# Approximate values from a learned model for possibly hypothetical materials

Formula  Space group  Functional  Unscreened Drude plasma energy [eV]
Ag5Si4Ni2  P2/m, no. 10  ML-DFT (r2SCAN)  4.34
Y6SbBi3S2  C2/m, no. 12  ML-DFT (r2SCAN)  3.53
Ca3AuZn8  R3m  ML-DFT (r2SCAN)  4.48
AgSc  Pmmn, no. 59  ML-DFT (r2SCAN)  3.48